Calculated results with some random noise added

With approximate r2SCAN, we obtain for interstitial Cr atoms in the +3 charge state in Al2O3 (space group C2/m) (θ-phase, unpaired electrons: 3) (remark: r2SCAN's barrier changed by +0.47 eV from the smaller supercell to the larger, so it may not be converged in the cell's size; In r2SCAN a form with the displaced host atom further from the guest, or the host further rearranged, lies up to 0.2 eV below the lowest compact form) a diffusion barrier (along [0 1 0]) of 1.91 eV.
Calculations on Mg on the Hf sublattice and substitutional F on the O site side by side in o-HfO2 (space group Pca21) with approximate HSE06 (remark: the host may rearrange around F_O–Mg_Hf(+2); a lower state of F_O–Mg_Hf(+2) may be missing; the host may rearrange around F_O–Mg_Hf(+1)) yield an energy of the +2/+1 transition below the conduction band bottom of 5.71 eV.
With approximate HSE06, we obtain for a Cl atom occupying a C site paired with P at a C site in 4H-SiC (space group P63mc) a ε(+2/+1) above the valence band maximum of 2.41 eV.
With approximate HSE06, we obtain for a Ga_Hf substitution next to magnesium at a hafnium site in HfZrO4 (space group Pc) (an ordered alloy) (remark: the host may rearrange around Ga_Hf–Mg_Hf(0); the host may rearrange around Mg_Hf(0)) a charge-conserving binding energy for Ga_Hf(0) + Mg_Hf(0) → Ga_Hf–Mg_Hf(0) of 1.33 eV.